Estimated by a model fitted to DFT

| Compound | Space group | Case | Method | Result |
|---|---|---|---|---|
| monoclinic ZrO2 | P21/c | F on O's site next to Li on Zr's site | estimated HSE06 | binding energy (neutral defects, > 0 is attractive) 4.83 eV |
| InGaZnO4 | P2/m | Nb_Ga-As_Ga, ordered mixed crystal | ML-estimated HSE06 | binding energy (neutral defects, > 0 is attractive) 0.36 eV |
| θ-Al2O3 | C2/m | Ga on Al's site next to interstitial Cr | estimated HSE06 | binding energy (EF at the CBM, > 0 is attractive) 0.48 eV |
| w-AlN | - | Li_i-O_N | surrogate HSE06 | binding energy (O_N′ + Li_i^{•} ⇌ (O_N–Li_i)^{×}, > 0 is attractive) 1.38 eV |
| β-Si3N4 | P6_3/m | Li_i-P_Si | surrogate HSE06 | binding energy (P_Si′′′ + Li_i′ ⇌ (P_Si–Li_i)′′′′, > 0 is attractive) 1.05 eV |
| hexagonal La2O3 | P-3m1 | Sr_La-B_La | estimated HSE06 | binding energy (B_La^{×} + Sr_La′ ⇌ (B_La–Sr_La)′, > 0 is attractive) 0.21 eV |
| diamond cubic Si | Fd-3m | K_i-S_Si | estimated HSE06 | binding energy (S_Si^{×} + K_i^{•} + e⁻ ⇌ (S_Si–K_i)^{×}, > 0 is attractive) 0.8 eV |
| monoclinic HfO2 | P2_1/c | Se_O-C_Hf | ML-HSE06 | binding energy (C_Hf^{••} + Se_O^{••••••} ⇌ (C_Hf–Se_O)^{••••••••}, > 0 is attractive) 3.11 eV |
| diamond-cubic Ge | - | Zn_Ge-N_Ge | ML-estimated HSE06 | binding energy (neutral defects, > 0 is attractive) 1.72 eV |
| alpha-quartz SiO2 | P3221 | Zn on Si's site next to interstitial Be | ML-HSE06 | binding energy (EF at the VBM, > 0 is attractive) 1.39 eV |
| antiferrodistortive SrTiO3 | - | Na_Sr-Ga_Ti | estimated HSE06 | binding energy (Ga_Ti^{•} + Na_Sr′ ⇌ (Ga_Ti–Na_Sr)^{×}, > 0 is attractive) 0.15 eV |
| HfZrO4 | Pc | N on O's site next to a vacancy of Hf, an ordered alloy | ML-predicted HSE06 | binding energy (N_O^{•••} + V_Hf^{×} ⇌ (N_O–V_Hf)^{•••}, > 0 is attractive) 5.52 eV |
| 4H-SiC | - | F_i-V_C | ML-predicted HSE06 | binding energy (neutral defects, > 0 is attractive) 4.31 eV |
| hexagonal BN | - | Si_B-K_B | ML-estimated HSE06 | binding energy (neutral defects, > 0 is attractive) 3.12 eV |
| wurtzite GaN | - | Ga_i-La_Ga | ML-estimated HSE06 | binding energy (neutral defects, > 0 is attractive) 0.46 eV |
| monoclinic Ga2O3 | - | O_i-Ta_Ga | ML-estimated HSE06 | binding energy (Ta_Ga^{••} + O_i′′ ⇌ (Ta_Ga–O_i)^{×}, > 0 is attractive) 2.87 eV |
| bixbyite In2O3 | Ia-3 | C_i-La_In | ML-estimated HSE06 | binding energy (EF at midgap, > 0 is attractive) 0.34 eV |
| cubic CaF2 | - | V_Ca-Si_Ca | surrogate HSE06 | binding energy (neutral defects, > 0 is attractive) 11.43 eV |
| cubic InP | F-43m | N_i-Sn_In | estimated HSE06 | binding energy (Sn_In^{•} + N_i^{×} ⇌ (Sn_In–N_i)^{•}, > 0 is attractive) 0.17 eV |
| hafnon (HfSiO4) | - | W_Hf-Na_Si | surrogate HSE06 | binding energy (Na_Si^{•} + W_Hf^{••} ⇌ (Na_Si–W_Hf)^{•••}, > 0 is attractive) -0.15 eV |
| zinc-blende GaP | F-43m | La on Ga's site next to interstitial H | surrogate HSE06 | binding energy (neutral defects, > 0 is attractive) 0.23 eV |
| zinc-blende SiGe | - | N_i-In_Ge, ordered mixed crystal | estimated HSE06 | binding energy (EF at midgap, > 0 is attractive) 0.33 eV |
| tungstenite (WS2) | P6_3/mmc | Fe_i-N_S | surrogate HSE06 | binding energy (neutral defects, > 0 is attractive) 1.93 eV |
| 2H-MoS2 | - | Ta_Mo-K_Mo | estimated HSE06 | binding energy (neutral defects, > 0 is attractive) 0.75 eV |